Approximate values from a learned model for materials that may not exist (not calculations):

| Formula | Symmetry | Theory | Imaginary part of the interband dielectric function at 0.5 eV |
|---|---|---|---|
| AlSi₃ | I4̄2d, No. 122 | ML-DFT-r2SCAN | 13.6 |